PbMgF6 (R-3, No. 148) | ML-r²SCAN | electronic permittivity by r2SCAN 2.29
Ti4Zr15N20 (R-3m), (0001) surface | ML-r²SCAN | work function 6.29 eV